Rough figures, taken from calculations and perturbed at random

crystal & symmetry & system & functional & remark & result \\
\hline
wurtzite GaN & P63mc & Ca on Ga's site next to interstitial F & approximate DFT-HSE06 & Ca_Ga–F_i(+1) can rearrange into a lower defect; Ca_Ga–F_i(0) can rearrange into a lower defect; Ca_Ga–F_i can rearrange into a lower defect & donor level (+1/0) above Ev 0.48 eV \\
β-Si3N4 & - & Al–C complex (Al_Si–C_Si) & approximate DFT-HSE06 & - & Eb ((Al_Si–C_Si)′ formed from Al_Si′ + C_Si^×, isolated defects minus complex) 0.03 eV \\